V3Zn18Fe2Co [P4/mmm] by ML-r²SCAN -> plasma frequency 2.52 eV
La5HfRu6 [Immm] by ML-r²SCAN -> plasma frequency 4.66 eV
NiZnSn [F-43m] by ML-r²SCAN -> plasma frequency 7.95 eV
FeCo2Be2Si [F-43m] by ML-r²SCAN -> plasma frequency 4.11 eV
Hf2Pt2Zn [P-4] by ML-r²SCAN -> plasma frequency 3.10 eV
SrRhCuSe2 [I-4m2] by ML-r²SCAN -> plasma frequency 2.87 eV
As2RuAl [Fm-3m] by ML-r²SCAN -> plasma frequency 5.59 eV
Sr4Tb4CuGeAu [C2/m] by ML-r²SCAN -> plasma frequency 1.71 eV
La2ScNi3Ge5 [P-1] by ML-r²SCAN -> plasma frequency 2.95 eV
Ca5In3PdPt2 [Pn-3m] by ML-r²SCAN -> plasma frequency 3.60 eV
AuZn2Al [I4/mmm] by ML-r²SCAN -> plasma frequency 8.14 eV
ThMnC2 [Amm2] by ML-r²SCAN -> plasma frequency 2.46 eV
La3Ga2Sn3 [C2/m] by ML-r²SCAN -> plasma frequency 2.59 eV
La2Zn7NiPt4Au3 [C2/m] by ML-r²SCAN -> plasma frequency 4.11 eV
Zr5Sn2P2 [Cmce] by ML-r²SCAN -> plasma frequency 2.05 eV
Na4HfTe8 [R-3m] by ML-r2SCAN+rVV10 -> plasma frequency 2.25 eV
HfIn6Zn [P4/mmm] by ML-r²SCAN -> plasma frequency 5.43 eV
CaYRh2In4 [Amm2] by ML-r²SCAN -> plasma frequency 4.15 eV
BaCu2Al3 [P6/mmm] by ML-r²SCAN -> plasma frequency 5.13 eV
BaSrLa5Hf5Co12 [Cmmm] by ML-r²SCAN -> plasma frequency 2.50 eV
Ca3GaTi3Si2 [Ibca] by ML-r²SCAN -> plasma frequency 1.51 eV
Ni3SnGe2 [P6/mmm] by ML-r²SCAN -> plasma frequency 5.42 eV
La7ScZn13In7 [I4/mmm] by ML-r²SCAN -> plasma frequency 2.71 eV
IrCu5Al6 [Cmmm] by ML-r²SCAN -> plasma frequency 5.01 eV
NiPd5Cu4 [P4/mmm] by ML-r²SCAN -> plasma frequency 5.33 eV
Ta2Au [I4/mmm] by ML-r²SCAN -> plasma frequency 5.33 eV
NiPd2Cu2Au [P4/mmm] by ML-r²SCAN -> plasma energy in r2SCAN 5.32 eV
Eu2Cu6P5 [I4/mmm] by ML-r²SCAN -> plasma frequency 2.80 eV
Sc4WIr3 [I4/mmm] by ML-r²SCAN -> plasma frequency 4.73 eV
La2GdVSi3Ir4 [I-4m2] by ML-r²SCAN -> plasma frequency 2.64 eV
U3FeCo21Ni6Pt6 [P-3m1] by ML-r²SCAN -> plasma frequency 2.84 eV
ZnNi10Au [Pm-3m] by ML-r²SCAN -> plasma frequency 5.57 eV